ML-r2SCAN+rVV10 predicts that SiGe(110) on ScAlN2(110) [wurtzite (10-10)], lattice match 2 (remark: this method failed a lab check) has a work of separation of 1.87 J/m².
ML-r2SCAN gives a dilute Ge dopant in molybdenum a heat of solution from its element of -0.04 eV.
ML-HSE06 on a learned potential's paths gives V_Ca migration in Ca2SiS3 (Cc) (ion charge: 1, path: the easiest) a migration barrier of 0.79 eV.
ML-r2SCAN+rVV10 predicts that FeSi(100) on YInO3(11-20) (remark: this method failed a lab check) has a work of separation of 1.87 J/m².
ML-r2SCAN gives Cu2BeGeS4 (I-4) an electronic permittivity of 7.91.
ML-HSE06 gives CsTlAg2I4 (P4/mcc) a predicted band gap of 2.87 eV.
ML-r2SCAN predicts that gadolinium sesquioxide(0001) (P-3m1) (from the bulk band edges) has an ionization energy of 6.23 eV.
ML-r2SCAN+rVV10 gives a neutral zinc vacancy in ordered ZnSi0.4Ge0.6Sb2 (P21/m) (Zn-rich limit) a defect formation energy of 1.20 eV.
ML-r2SCAN gives La7Ru3 (Pnma) a plasma frequency of 1.72 eV.
ML-r2SCAN+rVV10 gives Sn2GeBr6 (P-31m) a mean electron mass of 0.46 m_e.
ML-r2SCAN+rVV10 predicts that amorphous Ga23Se38Te39 (remark: a learned potential made the glass) has a Young's modulus of 23.0 GPa.
ML-r2SCAN+rVV10 predicts that amorphous As21Ge37Ag9Se33 (remark: a learned potential made the glass) has a density of 5.27 g/cm³.
ML-HSE06 gives Rb3NpCdSbCl12 (C222) a predicted band gap of 2.42 eV.
ML-r2SCAN predicts that Ag8Li2Sb (C2/m) has an energy of formation of -0.09 eV/atom.
ML-r2SCAN with HSE06 band edges gives platinum substituting for bismuth in bismuth(III) selenite (P21/c) (remark: further charges may be stable) a transition level above valence band (0/-1) of 1.92 eV.
ML-r2SCAN gives Eu2Hf3AlN6 (C2/m) a predicted band gap of 0.00 eV.